crystal & space group & case & method & remark & result \\
\hline
a-Al0.63As0.06P0.31 & - & - & ML-r2SCAN+rVV10 & a learned potential made the glass & E 78 GPa \\
orthorhombic Ti4WC4N & Cmcm & v_N⁰ center, nitrogen chemical potential at its upper limit & ML-r2SCAN meta-GGA & - & formation enthalpy 2.30 eV \\
monoclinic Sc4SeS3 & P2/c & (001) face & ML-r2SCAN meta-GGA & - & vacuum work function 3.14 eV \\
P6_422 TaSi2(10-10) deposited on F-43m CuBr(110) & - & - & ML-r2SCAN+rVV10 with HSE06 band edges & this method failed a lab check & barrier height ΦBn 1.15 eV \\
monoclinic CaNiSn & P2_1/c & - & ML-r2SCAN meta-GGA & - & shear modulus 24.7 GPa \\
rhombohedral Sr3N2S2 & R-3m & (10-11) face & ML-r2SCAN meta-GGA & - & specific surface energy 0.68 J m⁻² \\
Mg2HgZnSe4 & I-42m & Al on Mg's site, in the growth that favours it most & ML-r2SCAN+rVV10 with HSE06 band edges & further charges may be stable & formation energy for EF in the middle of the band gap -0.22 eV \\
a-Al2O3 with a Lu3Pd overlayer & - & - & ML-r2SCAN meta-GGA & a learned potential made the glass; this method failed a lab check & EWF 3.39 eV \\
F-43m AlP(100) on a P-4m2 Ga2AsP(001) [zincblende (100)] substrate & - & - & ML-r2SCAN+rVV10 & this method failed a lab check & work of separation (WoS) 2.48 J m⁻² \\
tetragonal RaLa2PdO5 & P4/mbm & (221) face, from the bulk band edges & ML-HSE06 hybrid DFT & - & E_vac − E_VBM 4.90 eV \\
hexagonal Ru & P6_3/mmc & Sb in dilute solid solution & ML-r2SCAN meta-GGA & - & enthalpy of solution from the pure element 1.01 eV \\
orthorhombic Ba2RhPd & Pmma & - & ML-r2SCAN, quasi-harmonic to first order & - & αV/3 at room temperature (r2SCAN) 15.9 ×10⁻⁶ K⁻¹ \\
orthorhombic B2CuO4 & Cmce & - & ML-r2SCAN+U & - & predicted Eg 2.25 eV \\
tetragonal Ti5HfIn2 & P-4m2 & - & ML-r2SCAN meta-GGA & - & plasma frequency 2.21 eV \\
Pm-3m RbHgF3(110) deposited on P6_3mc CdS(11-20) & - & - & ML-r2SCAN+rVV10 with HSE06 band edges & - & VBM of RbHgF3 relative to CdS -0.69 eV \\
ScSe on In2AsP(001) & - & - & ML-r2SCAN meta-GGA & - & interfacial energy σ -0.07 J m⁻² \\